A fitted model's guesses for materials that may not exist.

Calculations on NiIr2Pt [C2/m] with ML-DFT (r2SCAN) yield a density of states at the Fermi energy including spin-orbit interaction of 0.99 per eV per atom.